Calculated results with some random noise added

A defect pair of a substitutional germanium atom and a substitutional phosphorus atom in diamond cubic silicon (No. 227) was studied in approximate HSE06, where its binding energy (positive = bound) for Ge_Si^{×} + P_Si^{•} → (Ge_Si–P_Si)^{•} equals -0.05 eV.
Within approximate HSE06, S on Ge's site next to a vacancy of Ge in diamond-cubic Ge (Fd-3m) is found to have a binding energy (positive = bound) for S_Ge^{•} + V_Ge′ → (S_Ge–V_Ge)^{×} of 1.77 eV.
A defect pair of a beryllium-site vacancy and a hydrogen interstitial in wurtzite beryllium oxide was studied in approximate HSE06, where its binding energy (positive = bound) for V_Be′ + H_i^{•} → (V_Be–H_i)^{×} equals 2.98 eV.
Within approximate HSE06, a defect pair of oxygen-site nitrogen and oxygen-site nitrogen in monoclinic zirconia is found to have a binding energy (positive = bound) for neutral pair from neutral constituents of 1.67 eV.
Within approximate HSE06, a defect pair of germanium-site phosphorus and an oxygen interstitial in zinc-blende GeSi (long-range-ordered alloy) is found to have a binding energy (positive = bound) for P_Ge^{•} + O_i^{×} + 2 e⁻ → (P_Ge–O_i)′ of 0.37 eV.
Within approximate HSE06, a defect pair of aluminum-site germanium and a hydrogen interstitial in α-alumina is found to have a binding energy (positive = bound) for neutral pair from neutral constituents of 2.31 eV.
Within approximate HSE06, a defect pair of gallium-site aluminum and a gallium-site vacancy in wurtzite gallium nitride (No. 186) is found to have a binding energy (positive = bound) for Al_Ga^{×} + V_Ga′′ → (Al_Ga–V_Ga)′′ of 0.47 eV.
Within approximate HSE06, interstitial N next to interstitial N in monoclinic HfO2 (P21/c) (remark: the host may rearrange around N_i–N_i(-4); N_i–N_i(-4) may not be converged; N_i(-3) can rearrange into a lower defect; the host may rearrange around N_i(-3); N_i can rearrange into a lower defect) is found to have a binding energy (positive = bound) for N_i′′′ + N_i′ → (N_i–N_i)′′′′ of 1.04 eV.
Within approximate HSE06, Cl on O's site next to Na on Cu's site in Cu2O (Pn-3m) is found to have a binding energy (positive = bound) for EF at the VBM of -0.03 eV.
Within approximate HSE06, a defect pair of zinc-site aluminum and zinc-site indium in zinc-blende ZnSe is found to have a binding energy (positive = bound) for Al_Zn^{•} + In_Zn^{•} + 2 e⁻ → (Al_Zn–In_Zn)^{×} of 0.54 eV.
Within approximate HSE06, a defect pair of silicon-site arsenic and carbon-site sulfur in 4H-silicon carbide is found to have a binding energy (positive = bound) for As_Si^{•} + S_C^{••} → (As_Si–S_C)^{•••} of -1.12 eV.
Within approximate HSE06, Ca on Al's site next to a vacancy of N in wurtzite AlN (P63mc) is found to have a binding energy (positive = bound) for Ca_Al^{×} + V_N^{•} → (Ca_Al–V_N)^{•} of 2.3 eV.
A defect pair of nitrogen-site oxygen and a nitrogen-site vacancy in β-silicon nitride was studied in approximate HSE06 (remark: the host may rearrange around O_N(0)), where its binding energy (positive = bound) for O_N^{×} + V_N′ → (O_N–V_N)′ equals 1.7 eV.
Within approximate HSE06, a defect pair of nitrogen-site carbon and a nitrogen-site vacancy in sinoite (disilicon dinitride oxide) (remark: C_N–v_N(0) can rearrange into a lower defect; C_N–v_N can rearrange into a lower defect; v_N(0) can rearrange into a lower defect; v_N can rearrange into a lower defect) is found to have a binding energy (positive = bound) for EF at midgap of 1 eV.
A defect pair of silicon-site gallium and a potassium interstitial in alpha-quartz silica was studied in approximate HSE06, where its binding energy (positive = bound) for neutral pair from neutral constituents equals 7.36 eV.
Within approximate HSE06, a defect pair of molybdenum-site titanium and a sulfur-site vacancy in molybdenite (molybdenum disulfide) (No. 194) is found to have a binding energy (positive = bound) for Ti_Mo′ + V_S^{×} → (Ti_Mo–V_S)′ of -0.09 eV.
Within approximate HSE06, Si on B's site next to interstitial H in h-BN (P63/mmc) is found to have a binding energy (positive = bound) for Si_B^{•} + H_i′ → (Si_B–H_i)^{×} of 2.97 eV.
Ag on Zn's site next to Li on Zn's site in wurtzite ZnO (P63mc) was studied in approximate HSE06 (remark: Li_Zn probably holds its hole too weakly here), where its binding energy (positive = bound) for Ag_Zn^{×} + Li_Zn′ → (Ag_Zn–Li_Zn)′ equals 0.06 eV.
Within approximate HSE06, a defect pair of gallium-site beryllium and an oxygen-site vacancy in beta-gallium oxide is found to have a binding energy (positive = bound) for Be_Ga′ + V_O^{••} → (Be_Ga–V_O)^{•} of 1.74 eV.
A defect pair of oxygen-site nitrogen and lanthanum-site yttrium in hexagonal lanthanum oxide was studied in approximate HSE06 (remark: the host may rearrange around N_O–Y_La(+4); N_O(+4) may not be converged), where its binding energy (positive = bound) for N_O^{••••} + Y_La^{×} → (N_O–Y_La)^{••••} equals 0.25 eV.
A defect pair of gallium-site magnesium and gallium-site zinc in ZB gallium arsenide was studied in approximate HSE06, where its binding energy (positive = bound) for EF at the CBM equals -0.36 eV.
P on C's site next to S on C's site in C (Fd-3m) was studied in approximate HSE06, where its binding energy (positive = bound) for P_C^{•} + S_C^{•} → (P_C–S_C)^{••} equals -1.26 eV.
Within approximate HSE06, a defect pair of magnesium-site aluminum and magnesium-site boron in magnesium oxide (No. 225) (remark: Al_Mg–B_Mg(-3) can rearrange into a lower defect; Al_Mg–B_Mg(-3) has rearranged away from the named sites; the host may rearrange around Al_Mg–B_Mg(-3); some electrons of Al_Mg–B_Mg(-3) may be the host's own; Al_Mg–B_Mg can rearrange into a lower defect; some electrons of B_Mg(-2) may be the host's own) is found to have a binding energy (positive = bound) for Al_Mg^{•} + B_Mg′′ + 2 e⁻ → (Al_Mg–B_Mg)′′′ of 1.6 eV.
A defect pair of indium-site silicon and an indium-site vacancy in CuAu-type As2GaIn (long-range-ordered alloy) was studied in approximate HSE06 (remark: v_In can rearrange into a lower defect), where its binding energy (positive = bound) for Si_In^{•} + V_In′ → (Si_In–V_In)^{×} equals 0.47 eV.